Estimated by a model fitted to DFT

[surrogate r²SCAN+rVV10] HfTe2(0001)/Cu(110) interface: work of separation = 1.13 J/m²
[surrogate r²SCAN+rVV10] R-3m Sb(0001) on P42/nmc ZrO2(101) (remark: this method failed a lab check: work of separation): work of separation = 0.37 J/m²
[surrogate r²SCAN+rVV10] AlInAs2(100) [zincblende (110)]/K2Te(110) interface: work of separation = 0.56 J/m²
[surrogate r²SCAN+rVV10] FeRh(100)/cubic LaAlO3(110) interface (remark: this method failed a lab check: work of separation): work of separation = 1.95 J/m²